Machine-learning estimates, not calculations

## tetragonal YSi₂(103)/Ni₃Sn₄(100) interface
ML-estimated r²SCAN+rVV10 results
work of separation: 2.41 J/m²